Output of a DFT surrogate for possibly hypothetical materials (not first-principles results)

Calculations on the LaH2–c-BN(001) interface with ML-r²SCAN with HSE06 band edges (remark: this method failed a lab check) yield an electron barrier of 3.20 eV.
Calculations on LaS on GaN(10-10) with ML-r²SCAN with HSE06 band edges (remark: this method failed a lab check) yield an electron barrier of 0.82 eV.
With ML-r²SCAN with HSE06 band edges, we obtain for PdAs2 on ZnO(000-1) (remark: this method failed a lab check) an electron barrier of 1.00 eV.
With ML-r²SCAN with HSE06 band edges, we obtain for Hf2Cu on AlN(0001) (remark: this method failed a lab check) an electron barrier of 2.92 eV.
Calculations on the TaSn2–Ge(110) interface with ML-r²SCAN with HSE06 band edges (remark: this method failed a lab check) yield an electron barrier of 0.64 eV.
Calculations on the Sc2Sb–Si(001) interface, with interfacial La with ML-r²SCAN with HSE06 band edges (remark: this method failed a lab check) yield an electron barrier of 0.11 eV.
Calculations on the PdAs2–AlN(000-1) interface with ML-r²SCAN with HSE06 band edges (remark: this method failed a lab check) yield an electron barrier of 3.32 eV.
Calculations on NiSb on Ge(111) with ML-r²SCAN with HSE06 band edges (remark: this method failed a lab check) yield an electron barrier of 0.64 eV.
With ML-r²SCAN with HSE06 band edges, we obtain for the ScNiGa2–H-terminated diamond(001) interface (remark: this method failed a lab check) an electron barrier of 4.77 eV.
Calculations on the Ta5B6–H-terminated diamond(110) interface with ML-r²SCAN with HSE06 band edges (remark: this method failed a lab check) yield an electron barrier of 4.91 eV.
With ML-r²SCAN with HSE06 band edges, we obtain for the MnSi–AlGaN2(0001) interface (remark: this method failed a lab check) an electron barrier of 1.64 eV.
Calculations on the AuSn–InGaP2(110) interface with ML-r²SCAN with HSE06 band edges (remark: this method failed a lab check) yield an electron barrier of 1.00 eV.
Calculations on the IrSn–AlGaN2(0001) interface with ML-r²SCAN with HSE06 band edges (remark: this method failed a lab check) yield an electron barrier of 1.73 eV.
Calculations on CaMg2 on Si(110), with segregated Pd with ML-r²SCAN with HSE06 band edges (remark: this method failed a lab check) yield an electron barrier of 0.55 eV.
With ML-r²SCAN with HSE06 band edges, we obtain for the HfGe–ZnTe(001) interface (remark: this method failed a lab check) an electron barrier of 1.12 eV.
Calculations on the VSb2–Ga2AsP(110) interface with ML-r²SCAN with HSE06 band edges (remark: this method failed a lab check) yield an electron barrier of 1.15 eV.
Calculations on the VGe2–β-Ga2O3(100) interface with ML-r²SCAN with HSE06 band edges (remark: this method failed a lab check) yield an electron barrier of 0.61 eV.
With ML-r²SCAN with HSE06 band edges, we obtain for the Mg5Ga2–AlN(0001) interface (remark: this method failed a lab check) an electron barrier of 2.42 eV.
Calculations on the Pt2Si–ZnO(0001) interface with ML-r²SCAN with HSE06 band edges (remark: this method failed a lab check) yield an electron barrier of -0.57 eV.
Calculations on the YIn3–AlP(001) interface with ML-r²SCAN with HSE06 band edges (remark: this method failed a lab check) yield an electron barrier of 0.34 eV.
Calculations on NiP on diamond(111) with ML-r²SCAN with HSE06 band edges (remark: this method failed a lab check) yield an electron barrier of 4.34 eV.
With ML-r²SCAN with HSE06 band edges, we obtain for the ScB12–Ge(001) interface (remark: this method failed a lab check) an electron barrier of 0.45 eV.
With ML-r²SCAN with HSE06 band edges, we obtain for the Hf5Si3–Si(111) interface, with interfacial Mg (remark: this method failed a lab check) an electron barrier of 0.41 eV.
With ML-r²SCAN with HSE06 band edges, we obtain for the VP4–3C-SiC(001) interface (remark: this method failed a lab check) an electron barrier of 0.16 eV.
With ML-r²SCAN with HSE06 band edges, we obtain for the FeNi–AlGaN2(10-10) interface (remark: this method failed a lab check) an electron barrier of 2.05 eV.
Calculations on the RhSn2–Ge(111) interface with ML-r²SCAN with HSE06 band edges (remark: this method failed a lab check) yield an electron barrier of 0.67 eV.
With ML-r²SCAN with HSE06 band edges, we obtain for the YS–β-Ga2O3(-201) interface (remark: this method failed a lab check) an electron barrier of -0.22 eV.
With ML-r²SCAN with HSE06 band edges, we obtain for PtTe2 on GaP(110) (remark: this method failed a lab check) an electron barrier of 1.28 eV.
With ML-r²SCAN with HSE06 band edges, we obtain for the GdSi–AlN(000-1) interface (remark: this method failed a lab check; 4f levels left out) an electron barrier of 2.77 eV.
Calculations on the HfPt3–GaSb(001) interface with ML-r²SCAN with HSE06 band edges (remark: this method failed a lab check) yield an electron barrier of 0.42 eV.
Calculations on Ti3Sb on CdSe(0001) with ML-r²SCAN with HSE06 band edges (remark: this method failed a lab check) yield an electron barrier of -0.50 eV.
Calculations on the HfMo2–ZnS(110) interface with ML-r²SCAN with HSE06 band edges (remark: this method failed a lab check) yield an electron barrier of 1.04 eV.